{"compound": "BGe4Hf5Mn5", "space_group": "P1, #1", "method": "ML-r²SCAN", "formation energy from the elements [eV/atom]": -0.6}
{"compound": "AgInSi2O6", "space_group": "C2/c", "method": "ML-r²SCAN", "formation energy from the elements [eV/atom]": -2.3}